Estimated by a model fitted to DFT

1. HfO2 (space group Pca21), Lu on Hf's site next to Mg on Hf's site: ML-predicted HSE06 (remark: shallow levels aren't counted) transition level below conduction band (+1/0) 5.45 eV